Estimates, from a fitted model

For each compound: ML-estimated band gap [electron volts]; ML-estimated highest phonon frequency [cm⁻¹]; ML-estimated volume per atom [Å³]
Yb2Ge1.84Si0.16O7 = 4.05 897 12.2
H4KO5Sb = 4.57 2834 10.9
La3WCl2.8I0.2O6 = 3.75 793 16.3
Fe2GeS4 (iron germanium sulfide) = 1.01 421 18.7
Cs3Te3Y = 2.64 171 48
RbCd0.85Zn0.15CO3F = 5.14 1479 14.8
Li2Se5Sn2 = 1.52 333 25
SiP1.2Ru0.8 = 1.10 540 14.9